Rough figures, taken from calculations and perturbed at random

Q: What does approximate HSE06 give for the nearest-neighbour configuration of substitutional Be on the B site and a single Be atom replacing B in c-BAs?
A: The position of the 0/-1 level above the VBM is 0.61 eV.

Q: What does approximate HSE06 give for a vacancy of Mg next to a vacancy of Mg in rock-salt MgO (remark: v_Mg–v_Mg(-4) may not be converged)?
A: The -3/-4 level relative to the VBM is 2.94 eV.

Q: What does approximate HSE06 give for C on O's site next to Mg on Hf's site in HfO2 (space group Pca21)?
A: The transition level above valence band (+2/+1) is 3.34 eV.